Machine-learning estimates for known or invented materials (not simulated directly):

[ML-r2SCAN+rVV10] RbAgBrF (space group P-6m2): hole effective mass = 2.0 m0
[ML-r2SCAN+rVV10] BiSbXeF12 (space group Cc): hole effective mass = 20 m0
[ML-r2SCAN+U] MnGa2TeO8 (space group Cmmm): hole effective mass = 2.0 m0
[ML-DFT (r2SCAN)] BaMgO2 (space group P-3m1): hole effective mass = 2.0 m0
[ML-HSE06 with spin-orbit coupling where it matters, averaged at 300 K, over all directions] CdGdAsTe (space group R3m): avg. mh* at the HSE06 level = 0.4 m0
[ML-r2SCAN+U] MnFeCl4 (space group P3m1): hole effective mass = 10 m0
[ML-r2SCAN+rVV10] Cs2ZrTe3 (space group Cmcm): hole effective mass = 0.5 m0
[ML-r2SCAN+rVV10] S9H3F5O2 (space group P-1): hole effective mass = 6 m0
[ML-r2SCAN+U+rVV10] Mn2TlFePdCl4F6 (space group P-1): hole effective mass = 3.1 m0
[ML-r2SCAN+rVV10] C10H10N2CoO8 (space group P21/c): hole effective mass = 17 m0
[ML-DFT (r2SCAN)] Ca2Ga4SiGeO12 (space group Pm): hole effective mass = 6 m0
[ML-r2SCAN+U] CaMn(SeO4)2 (space group I-4m2): hole effective mass = 8 m0
[ML-DFT (r2SCAN)] SrPaMoO6 (space group P-31c): hole effective mass = 8 m0
[ML-DFT (r2SCAN)] Ba2Hf3O8 (space group C2/m): hole effective mass = 2.8 m0
[ML-r2SCAN+U] B17S24P6 (space group C2): hole effective mass = 4 m0
[ML-r2SCAN+rVV10] ZnCd8HgSe10 (space group R3m): hole effective mass = 0.8 m0
[ML-DFT (r2SCAN)] Y2TiO4S (space group Pbcm): hole effective mass = 0.9 m0
[ML-r2SCAN+U] CoSn2V3(CuO4)6 (space group P1): hole effective mass = 9 m0
[ML-r2SCAN+rVV10] LiAgWSe4 (space group I-42m): hole effective mass = 1.1 m0
[ML-r2SCAN+rVV10] NaYCdCl6 (space group P312): hole effective mass = 4 m0
[ML-r2SCAN+rVV10] PbGaS2Cl (space group P21/m): hole effective mass = 1.0 m0
[ML-r2SCAN+U] Ga5O9 (space group P1): hole effective mass = 10 m0
[ML-DFT (r2SCAN)] K10Ra2Tc3O8F12 (space group Amm2): hole effective mass = 20 m0
[ML-r2SCAN+rVV10] AgCdInSe3 (space group I-42d): hole effective mass = 0.7 m0